Estimates for ideal, clean interfaces

ML-predicted r2SCAN+rVV10 predicts that P4/nmm LaOF(001) on P42/m La2Pd2O5(110) has an ideal work of separation of 1.48 J/m².

ML-predicted r2SCAN+rVV10 gives a film of orthorhombic LaRh(111) on orthorhombic Nb$_{3}$B$_{4}$(001) an ideal work of separation of 3.11 J/m².

ML-predicted r2SCAN+rVV10 gives a film of tetragonal Hf$_{3}$Te$_{2}$(001) on B1 NdSb(100) an ideal work of separation of 0.41 J/m².

ML-predicted r2SCAN+rVV10 gives R-3m NaInSe2(10-11) on P41212 TeO2(100) an ideal work of separation of 0.63 J/m².

ML-predicted r2SCAN+rVV10 gives Fm-3m VH2(110) on Pnma IrGe(001) an ideal work of separation of 2.37 J/m².

ML-predicted r2SCAN+rVV10 predicts that a film of orthorhombic CaAg(001) on monoclinic Pt$_{3}$Si(10$\bar{1}$) has an ideal work of separation of 2.69 J/m².

ML-predicted r2SCAN+rVV10 gives a film of tetragonal BaSrTi$_{2}$O$_{6}$(110) [perovskite (100)] on tetragonal SrHCl(001) an ideal work of separation of 0.79 J/m².

ML-predicted r2SCAN+rVV10 gives a film of cubic Ir(100) on FeSi-type PdGa(110) an ideal work of separation of 4.48 J/m².

ML-predicted r2SCAN+rVV10 predicts that a film of tetragonal CuAl$_{2}$(211) on B2 SmRh(100) has an ideal work of separation of 4 J/m².

ML-predicted r2SCAN+rVV10 predicts that a film of cubic Pd$_{3}$Sn(111) on cubic LaPt$_{2}$(111) has an ideal work of separation of 2.94 J/m².

ML-predicted r2SCAN+rVV10 gives a film of cubic K$_{2}$Se(110) on cubic CuCl(110) an ideal work of separation of 0.73 J/m².

ML-predicted r2SCAN+rVV10 predicts that a film of cubic ScS(100) on monoclinic Pt$_{6}$Si$_{5}$(001) has an ideal work of separation of 2.04 J/m².

ML-predicted r2SCAN+rVV10 gives a film of face-centered cubic Pt(100) on cubic MgAl$_{2}$O$_{4}$(100) (remark: this method failed a lab check: work of separation) an ideal work of separation of 1.72 J/m².

ML-predicted r2SCAN+rVV10 predicts that P4/mmm TiAl(110) on Pm-3m ScRh3(100) has an ideal work of separation of 6.48 J/m².

ML-predicted r2SCAN+rVV10 predicts that a film of tetragonal CaHCl(001) on rhombohedral SbI$_{3}$(10$\bar{1}$1) has an ideal work of separation of 0.18 J/m².

ML-predicted r2SCAN+rVV10 gives a film of MgCu2-type YNi$_{2}$(111) on cubic SrSe(100) (remark: this method failed a lab check: work of separation) an ideal work of separation of 1.21 J/m².

ML-predicted r2SCAN+rVV10 gives a film of hexagonal ZnS(0001)A [4H polytype] on rhombohedral YI$_{3}$(0001) an ideal work of separation of 0.64 J/m².

ML-predicted r2SCAN+rVV10 predicts that I41/amd YSi2(001) on Pnma LaScO3(001) (remark: this method failed a lab check: work of separation) has an ideal work of separation of 1.29 J/m².

ML-predicted r2SCAN+rVV10 gives a film of CsCl-type YAg(110) on trigonal Ti$_{3}$O(0001) an ideal work of separation of 2.98 J/m².

ML-predicted r2SCAN+rVV10 predicts that a film of B1 LiH(100) on cubic ZnSe$_{2}$(100) has an ideal work of separation of 0.38 J/m².

ML-predicted r2SCAN+rVV10 predicts that a film of trigonal Ag$_{2}$BaS$_{2}$(0001) on tetragonal TeO$_{2}$(101) has an ideal work of separation of 0.49 J/m².

ML-predicted r2SCAN+rVV10 gives a film of orthorhombic Ag$_{3}$Sn(100) on rhombohedral PdCoO$_{2}$(0001) an ideal work of separation of 3.41 J/m².

ML-predicted r2SCAN+rVV10 predicts that Ba(110) deposited on NaF(001) (rock salt type) (remark: this method failed a lab check: a work of adhesion's change between two substrates) has an ideal work of separation of 0.23 J/m².

ML-predicted r2SCAN+rVV10 gives P63/mmc Ti2GaC(0001) on Pm-3m NiAl(111) an ideal work of separation of 4.39 J/m².

ML-predicted r2SCAN+rVV10 gives a film of cubic YZn(110) on rhombohedral KLuS$_{2}$(0001) (remark: this method failed a lab check: work of separation) an ideal work of separation of 0.24 J/m².

ML-predicted r2SCAN+rVV10 predicts that Sn(100) deposited on N-terminated Ta$_{2}$N(11$\bar{2}$1) (ε-Fe2N type) (remark: this method has passed no lab check, and failed one on pairs that react) has an ideal work of separation of 1.09 J/m².

ML-predicted r2SCAN+rVV10 predicts that a film of cubic ScPt(110) on cubic CsPbCl$_{3}$(110) (remark: this method failed a lab check: work of separation) has an ideal work of separation of 1.07 J/m².

ML-predicted r2SCAN+rVV10 gives a film of cubic SrTl(110) on rhombohedral Ba$_{2}$NF(01$\bar{1}$2) (remark: this method failed a lab check: work of separation) an ideal work of separation of 0.37 J/m².

ML-predicted r2SCAN+rVV10 predicts that P6/mmm NdGa2(10-11) on P6/mmm ThNi2(10-10) has an ideal work of separation of 3.39 J/m².

ML-predicted r2SCAN+rVV10 predicts that a film of NaCl-type PaN(100) on trigonal CdAs$_{2}$O$_{6}$(10$\bar{1}$2) (remark: this method failed a lab check: work of separation) has an ideal work of separation of 3.97 J/m².

ML-predicted r2SCAN+rVV10 predicts that CuAu(101) on VN(001) (rock salt structure) (remark: this method has passed no lab check, and failed one on pairs that react) has an ideal work of separation of 1.54 J/m².

ML-predicted r2SCAN+rVV10 gives a film of hexagonal WN(0001) on hexagonal YSi$_{2}$(10$\bar{1}$1) an ideal work of separation of 4.04 J/m².